Machine-learning estimates, not calculations

At the ML-predicted r2SCAN+rVV10 level, Pnma Ru2Si(100) on P63/mmc Mg(10-10) shows a work of separation of 3.4 J m-2.

At the ML-predicted r2SCAN+rVV10 level, a film of C54 RuAl2(001) on cubic ThO2(111) shows a work of separation of 1 J m-2.

At the ML-predicted r2SCAN+rVV10 level, a film of cubic Co2MnGa(111) on tetragonal MoSi2(110) shows a work of separation of 4.2 J m-2.

At the ML-predicted r2SCAN+rVV10 level, a film of face-centered cubic Ac(111) on orthorhombic NiSi(001) shows a work of separation of 2.8 J m-2.

According to ML-predicted r2SCAN+rVV10, Fd-3m MgAl2O4(100) on Cmc21 Rb2Se3(010) has a work of separation of 0.7 J m-2.

According to ML-predicted r2SCAN+rVV10, a film of hexagonal Ti2AlC(0001) on hexagonal NbB2(10-11) has a work of separation of 4.5 J m-2.

According to ML-predicted r2SCAN+rVV10, P42/mnm MoO2(001) on P4/mmm NbIr(101) has a work of separation of 3.2 J m-2.

According to ML-predicted r2SCAN+rVV10, a film of hexagonal Pm(0001) on orthorhombic MoP2(010) has a work of separation of 3 J m-2.

At the ML-predicted r2SCAN+rVV10 level, Im-3m Li(110) on P63/mmc Pt2B(0001) shows a work of separation of 2.8 J m-2.

At the ML-predicted r2SCAN+rVV10 level, a film of tetragonal VNi3(112) on orthorhombic RuB2(110) shows a work of separation of 4.7 J m-2.

At the ML-predicted r2SCAN+rVV10 level, P4/mbm Ta3B2(111) on P-3m1 CaMg2N2(10-11) (remark: this method failed a lab check: work of separation) shows a work of separation of 2.2 J m-2.

According to ML-predicted r2SCAN+rVV10, a film of tetragonal Y2BiO2(101) on trigonal ZrTe2(0001) has a work of separation of 0.8 J m-2.

At the ML-predicted r2SCAN+rVV10 level, a film of monoclinic Ta2Te3(20-1) on hexagonal Zn(0001) shows a work of separation of 0.5 J m-2.

At the ML-predicted r2SCAN+rVV10 level, Pnma Ca2Si(011) on Fm-3m Cs2ZrCl6(110) shows a work of separation of 0.7 J m-2.

According to ML-predicted r2SCAN+rVV10, I4/mcm Ir3Si(001) on C2/m TaSb2(10-1) has a work of separation of 2.8 J m-2.

At the ML-predicted r2SCAN+rVV10 level, Pm-3m Ti3AlN(100) on I4/mmm NbGa3(112) shows a work of separation of 2.8 J m-2.

According to ML-predicted r2SCAN+rVV10, a film of D03 LaMg3(110) on hexagonal Ti2GaC(0001) has a work of separation of 2.7 J m-2.

At the ML-predicted r2SCAN+rVV10 level, a film of hexagonal AuSn(10-11) on stannite-type Cu2CdGeTe4(001) (remark: this method failed a lab check: work of separation) shows a work of separation of 0.8 J m-2.

At the ML-predicted r2SCAN+rVV10 level, a film of orthorhombic CaAg(010) on cubic YB12(111) shows a work of separation of 2.8 J m-2.

According to ML-predicted r2SCAN+rVV10, the interface between Sc(0001) and Ca-terminated CaTiO3(010) (remark: this method failed a lab check: a work of adhesion's change between two substrates) has a work of separation of 1.8 J m-2.

At the ML-predicted r2SCAN+rVV10 level, a film of body-centered cubic Ta(110) on ζ-Fe2N-type V2C(110) shows a work of separation of 4.5 J m-2.

According to ML-predicted r2SCAN+rVV10, a film of trigonal Ta2C(01-11) on 3C-Ag(110) has a work of separation of 2.3 J m-2.

According to ML-predicted r2SCAN+rVV10, P-62m NaO(10-10) on F-43m CdSe(110) has a work of separation of 1.1 J m-2.

At the ML-predicted r2SCAN+rVV10 level, a film of orthorhombic CrB(010) on tetragonal Cu2CdSiTe4(001) (remark: this method failed a lab check: work of separation) shows a work of separation of 2.2 J m-2.

At the ML-predicted r2SCAN+rVV10 level, a film of hexagonal Pt2B(10-10) on orthorhombic NbB(010) shows a work of separation of 4.8 J m-2.

At the ML-predicted r2SCAN+rVV10 level, a film of tetragonal TiAl(110) on rhombohedral B13C2(0001) shows a work of separation of 3.9 J m-2.

According to ML-predicted r2SCAN+rVV10, a film of cubic CoAl2O4(100) on tetragonal BaSrTi2O6(110) [perovskite (100)] has a work of separation of 2.2 J m-2.

At the ML-predicted r2SCAN+rVV10 level, a film of CrSi2-type NbGe2(10-11) on cubic Laves phase MgCu2(100) shows a work of separation of 2.6 J m-2.

According to ML-predicted r2SCAN+rVV10, a film of full-Heusler Co2FeAl(110) on trigonal CaCd2Sb2(0001) (remark: this method failed a lab check: work of separation) has a work of separation of 1.7 J m-2.

At the ML-predicted r2SCAN+rVV10 level, a film of rhombohedral Ti5Al2C3(0001) on tetragonal Mn2Au(110) shows a work of separation of 3.5 J m-2.

At the ML-predicted r2SCAN+rVV10 level, P6/mmm YB2(10-11) on P63/mmc BaAgP(10-10) (remark: this method failed a lab check: work of separation) shows a work of separation of 1.2 J m-2.

According to ML-predicted r2SCAN+rVV10, a film of body-centered cubic W(111) on trigonal ThCu2P2(10-11) (remark: this method failed a lab check: work of separation) has a work of separation of 2.9 J m-2.